Estimates, from a fitted model

Each compound, then its ML-estimated enthalpy of formation from the elements [eV/atom]
Ca₁.₅₄Er₀.₀₀₅F₁.₄₆ -3.02
Mg₂O₆ -1.46
Al₄Fe -0.24
Rb5Ta2 0.33
La₁₃O₁₄ (C2/m) -3.19
EuLaS₃ -2.34
Ni₂Te₂Tl -0.22
Co₂Li 0.02
Cs₂F₆H₂Pd -2.18
CsF₄Gd -3.94
H₅Sb₇ 0.13
SnAu3 -0.10
Ca₉N₂Si₃ -0.72
CdS₃Ti -1.14
NiSe₆Ta₂ -0.72
Co₅F₁₉Ga₃ -2.58